Machine-learning estimates, not calculations

Compound  Space group  System  Method  Result
4H-silicon carbide  -  gold substituting for carbon neighboring germanium substituting for silicon  ML-estimated HSE06  binding energy (positive if they attract) (Au_C(-3) + Ge_Si(0) → Au_C–Ge_Si(-3)) -0.02 eV
monoclinic ZrO2  P21/c  I on O's site next to Ti on Zr's site  ML-estimated HSE06  binding energy (positive if they attract) (I_O(0) + Ti_Zr(-1) → I_O–Ti_Zr(-1)) 1.11 eV
monoclinic HfO2  P21/c  F on O's site next to Mo on Hf's site  ML-estimated HSE06  binding energy (positive if they attract) (F_O(+1) + Mo_Hf(+1) → F_O–Mo_Hf(+2)) -0.28 eV
IGZO  No. 10  hafnium substituting for zinc neighboring magnesium substituting for gallium, alloy with ordered site occupancy  ML-predicted HSE06  binding energy (positive if they attract) (Hf_Zn(+2) + Mg_Ga(-1) → Hf_Zn–Mg_Ga(+1)) 0.77 eV